CdAs2O6 (space group P42/mnm), O vacancy
functional: ML-DD-RSH-CAM
remark: further charges may be stable
transition level ε(0/+) measured from the VBM: 3.1 eV

PtSb(10-11) contact on PbF2(111), coincidence cell 3
functional: ML-r²SCAN+rVV10 with HSE06 band edges
remark: this method failed a lab check
barrier height Φ_Bn: 2.4 eV

CeAg3Y3S8 (space group P2)
functional: ML-r²SCAN
estimated bandgap: 0.6 eV

Cu2TaTeS2 (space group Cmc21)
functional: ML-PBEsol
estimated bandgap: 0.0 eV

VRh11O18(010) surface (space group Pc)
functional: ML-r²SCAN
IP: 5.1 eV

Cu4MgSc2Ca (space group R-3m)
functional: ML-r²SCAN
plasma frequency: 4.2 eV

amorphous Si50Ni50 oxide
functional: ML-r²SCAN+rVV10
remark: a learned potential made the glass
density (d): 3.3 g/cm³

GaTe3S8 (space group R-3m)
functional: ML-r²SCAN+rVV10
plasma frequency: 1.8 eV